Machine-learning estimates, not calculations

crystal & method & remark & result \\
\hline
AgAlS2(103) [I-42d]/Ge(110) [Fd-3m] & ML-estimated r2SCAN+rVV10 & - & work of separation per unit area 1.27 J/m^2 \\
WTe2(001) [Pmn2_1]/V3B4(112) [Immm] & ML-estimated r2SCAN+rVV10 & - & work of separation per unit area 0.85 J/m^2 \\
RbHoSe2(10-14) [R-3m]/In4Sn3O12(001) [P-1] & ML-estimated r2SCAN+rVV10 & - & work of separation per unit area 1.25 J/m^2 \\
Ba2ZrO4(001) [I4/mmm]/SnO2(100) [P4_2/mnm] & ML-estimated r2SCAN+rVV10 & - & work of separation per unit area 0.71 J/m^2 \\
TiAl3(001) [I4/mmm]/Mo3Si(100) [Pm-3n] & ML-estimated r2SCAN+rVV10 & - & work of separation per unit area 3.74 J/m^2 \\
V3Si(100) [Pm-3n]/LaNbO4(110) [C2/c] & ML-estimated r2SCAN+rVV10 & this method failed a lab check: work of separation & work of separation per unit area 1.62 J/m^2 \\
YPt3(100) [Pm-3m]/Ru(10-10) [P6_3/mmc] & ML-estimated r2SCAN+rVV10 & - & work of separation per unit area 4.42 J/m^2 \\
PtCoO2(0001) [R-3m]/Cu2O(110) [Pn-3m] & ML-estimated r2SCAN+rVV10 & this method failed a lab check: work of separation & work of separation per unit area 3.27 J/m^2 \\
I41/a SrMoO4(112) on Immm Sr2PdO3(001) & ML-estimated r2SCAN+rVV10 & - & work of separation per unit area 0.76 J/m^2 \\
ScRh3(111) [Pm-3m]/Bi2Te2Se(0001) [R-3m] & ML-estimated r2SCAN+rVV10 & this method failed a lab check: work of separation & work of separation per unit area 1.65 J/m^2 \\
I-4 ZnAl2Se4(100) on P21/m HfSe3(001) & ML-estimated r2SCAN+rVV10 & - & work of separation per unit area 0.17 J/m^2 \\
P213 CoSi(110) on Fm-3m Rb2Te(110) & ML-estimated r2SCAN+rVV10 & this method failed a lab check: work of separation & work of separation per unit area 0.72 J/m^2 \\
ScB12(111) [Fm-3m]/NdMg2(111) [Fd-3m] & ML-estimated r2SCAN+rVV10 & - & work of separation per unit area 3.86 J/m^2 \\
I23 Bi12GeO20(100) on Fm-3m SnTe(100) & ML-estimated r2SCAN+rVV10 & - & work of separation per unit area 0.62 J/m^2 \\
YP(100) [Fm-3m]/TaIr3(111) [Pm-3m] & ML-estimated r2SCAN+rVV10 & - & work of separation per unit area 2.64 J/m^2 \\
P21212 Pd7Se4(010) on P42/n Ag4SiO4(111) & ML-estimated r2SCAN+rVV10 & this method failed a lab check: work of separation & work of separation per unit area 1.62 J/m^2 \\
YZn(110) [Pm-3m]/Pt(111) [Fm-3m] & ML-estimated r2SCAN+rVV10 & - & work of separation per unit area 4.62 J/m^2 \\
NiAl(110) on ZrSiO4(101) & ML-estimated r2SCAN+rVV10 & this method failed a lab check: a work of adhesion's change between two substrates & interface separation energy 1.14 J/m^2 \\
YB2(10-11) [P6/mmm]/CdUO4(010) [Cmmm] & ML-estimated r2SCAN+rVV10 & this method failed a lab check: work of separation & work of separation per unit area 2.25 J/m^2 \\
Fm-3m LaSb(100) on P63/mmc Ti3AlC2(0001) & ML-estimated r2SCAN+rVV10 & - & work of separation per unit area 2.34 J/m^2 \\
R-3c LaAlO3(10-14) on P21/c Sr2B2O5(001) & ML-estimated r2SCAN+rVV10 & - & work of separation per unit area 1.41 J/m^2 \\
NiAl(111) [Pm-3m]/IrO2(100) [P4_2/mnm] & ML-estimated r2SCAN+rVV10 & - & work of separation per unit area 3.89 J/m^2 \\
Co2MnGe(110) [Fm-3m]/ZnIn2Se4(100) [I-4] & ML-estimated r2SCAN+rVV10 & this method failed a lab check: work of separation & work of separation per unit area 1.45 J/m^2 \\
RbErS2(0001) [R-3m]/KPrTe2(0001) [R-3m] & ML-estimated r2SCAN+rVV10 & - & work of separation per unit area 0.8 J/m^2 \\
TaMoN(001) [P4/nmm]/ZrB2(10-11) [P6/mmm] & ML-estimated r2SCAN+rVV10 & - & work of separation per unit area 2.15 J/m^2 \\
Pm-3m NbRh3(100) on Imma Zn2SnO4(001) [spinel (100)] & ML-estimated r2SCAN+rVV10 & this method failed a lab check: work of separation & work of separation per unit area 2.75 J/m^2 \\
Zr3Te(110) [I-4]/Ag(100) [Fm-3m] & ML-estimated r2SCAN+rVV10 & - & work of separation per unit area 2.7 J/m^2 \\
Pnma Nb2C(100) on Fd-3m HfMo2(110) & ML-estimated r2SCAN+rVV10 & - & work of separation per unit area 4.74 J/m^2 \\
Mo(110) [Im-3m]/NaCl(100) [Fm-3m] & ML-estimated r2SCAN+rVV10 & this method failed a lab check: work of separation & work of separation per unit area 0.43 J/m^2 \\
ZrGe(010) [Pnma]/Nb3Te(110) [Pm-3n] & ML-estimated r2SCAN+rVV10 & - & work of separation per unit area 3.92 J/m^2 \\
Ta3B2(100) [P4/mbm]/LaCuO2(01-12) [R-3m] & ML-estimated r2SCAN+rVV10 & this method failed a lab check: work of separation & work of separation per unit area 2.39 J/m^2 \\
Fe(110) on brookite-type TiO2(001) & ML-estimated r2SCAN+rVV10 & this method failed a lab check: a work of adhesion's change between two substrates & interface separation energy 2.01 J/m^2 \\